Properties predicted by machine learning for known or invented materials (not simulated directly):

YPd4Zn8 in No. 139 / ML-r2SCAN / reflectance (633 nm) 71.6 %
Sr2Pd3Ga5 in No. 72 / ML-r2SCAN / reflectance (633 nm) 66.9 %
Ca2Pd3InGa4 in P-4m2 / ML-r2SCAN / reflectance (633 nm) 70.9 %
NbV2W3S6 in Cmmm / ML-r2SCAN / reflectance (633 nm) 47.2 %
Sr5Cu2Sn in I4/mcm / ML-r2SCAN / reflectance (633 nm) 51.9 %
Rh2PdInB in No. 123 / ML-r2SCAN / reflectance (633 nm) 59.9 %
Sr2In2Ag in No. 12 / ML-r2SCAN / reflectance (633 nm) 57.0 %
Ca3Ga2Sb2 in No. 12 / ML-r2SCAN / reflectance (633 nm) 40.6 %